Estimates for ideal, clean interfaces

With ML-r2SCAN+rVV10, we obtain for Ti$_{2}$GaC(0001) (P6$_{3}$/mmc) grown on IrO$_{2}$(101) (P4$_{2}$/mnm) a work of separation of 6.45 J/m². With ML-r2SCAN+rVV10, we obtain for MoTe$_{2}$(001) (P2$_{1}$/m) grown on MoP(10$\bar{1}$0) (P$\bar{6}$m2) a work of separation of 0.56 J/m². With ML-r2SCAN+rVV10, we obtain for P4/mmm TiAl(110) on R-3m RbLuO2(0001) (remark: this method failed a lab check: work of separation) a work of separation of 0.44 J/m². With ML-r2SCAN+rVV10, we obtain for PbTiO$_{3}$(210) (P4mm) grown on YSF(10$\bar{1}$0) (P6$_{3}$/mmc) a work of separation of 1.13 J/m². Calculations on Cu$_{3}$Al(100) (Pmmn) grown on Ag(110) (Fm$\bar{3}$m) with ML-r2SCAN+rVV10 yield a work of separation of 2.3 J/m². Calculations on Cmcm YSi(111) on R-3m SrZrN2(10-14) with ML-r2SCAN+rVV10 (remark: this method failed a lab check: work of separation) yield a work of separation of 1.14 J/m². With ML-r2SCAN+rVV10, we obtain for Pnma LaAsTe(001) on Fm-3m SrO(100) a work of separation of 0.81 J/m². With ML-r2SCAN+rVV10, we obtain for CuInSe$_{2}$(101) (I$\bar{4}$2d) grown on AgGaSe$_{2}$(101) (I$\bar{4}$2d) a work of separation of 0.74 J/m². With ML-r2SCAN+rVV10, we obtain for Mg(10$\bar{1}$1) (P6$_{3}$/mmc) grown on CoSi(100) (P2$_{1}$3) a work of separation of 2.36 J/m². Calculations on Pb(100) (Fm$\bar{3}$m) grown on CaAg(010) (Cmcm) with ML-r2SCAN+rVV10 yield a work of separation of 1.16 J/m². Calculations on CuSe$_{2}$(010) (Pnnm) grown on WSi$_{2}$(101) (I4/mmm) with ML-r2SCAN+rVV10 yield a work of separation of 1.53 J/m². Calculations on ZnS(110) (F$\bar{4}$3m) grown on CaSnO$_{3}$(0001) (R$\bar{3}$) with ML-r2SCAN+rVV10 yield a work of separation of 0.43 J/m².